Surrogate-model predictions

surrogate HSE06 run on zinc-blende SiGe, vacancy–potassium complex (Vac(Si)–K(i)), alloy with ordered site occupancy finished: E_bind (positive = bound) for (Vac(Si)-K(i))^+1 formed from Vac(Si)^0 + K(i)^+1 = 0.55 eV
ML-estimated HSE06 run on θ-Al2O3 in C2/m, Sn on Al's site next to interstitial Na finished: E_bind (positive = bound) for Fermi level at the conduction band minimum = 0.9 eV